crystal	theory	free energy of solute segregation to grain boundaries [eV]
K solute in Ni at 600 K	ML-r2SCAN	-2.0
Tl solute in Ag at 550 K	ML-r2SCAN	-0.2
Sn solute in Au at 450 K	ML-r2SCAN	-0.3
P solute in Rh at 650 K	ML-r2SCAN	-1.5
Br in Cu at 550 K	ML-r2SCAN	-1.1
H solute in Ag at 600 K	ML-r2SCAN	0.0
Rh solute in Ta at 650 K	ML-r2SCAN	-0.6
Fe solute in Pt at 400 K	ML-r2SCAN	0.1
Al solute in Au at 500 K	ML-r2SCAN	-0.3
Hg solute in Pt at 900 K	ML-r2SCAN	-0.3
O solute in W at 550 K	ML-r2SCAN	-3.2
Be solute in Al at 500 K	ML-r2SCAN	-0.4
Ti in Cu at 800 K	ML-r2SCAN	-0.4
Bi in Cu at 500 K	ML-r2SCAN	-1.0
K in Ni at 550 K	ML-r2SCAN	-2.0
K solute in Ag at 800 K	ML-r2SCAN	-0.8
Pd solute in Co at 600 K	ML-r2SCAN	-0.3
Tl in hcp Co at 750 K	ML-r2SCAN	-0.8
K solute in Ir at 450 K	ML-r2SCAN	-2.1
Sc solute in Cu at 650 K	ML-r2SCAN	-0.8
Fe solute in Cu at 600 K	ML-r2SCAN	-0.1
As solute in Cu at 700 K	ML-r2SCAN	-0.6
F in Cu at 450 K	ML-r2SCAN	-1.0
O solute in Ag at 700 K	ML-r2SCAN	-0.3
Li in Cu at 750 K	ML-r2SCAN	-0.2
W in Al at 400 K	ML-r2SCAN	-0.4
Au solute in Ti at 450 K	ML-r2SCAN	-0.3
Ba solute in Al at 850 K	ML-r2SCAN	-2.2
Ge in Pd at 900 K	ML-r2SCAN	-0.6
Ir solute in Au at 900 K	ML-r2SCAN	-0.1
Sc solute in Ti at 500 K	ML-r2SCAN	-0.1
Zr in Al at 800 K	ML-r2SCAN	-0.4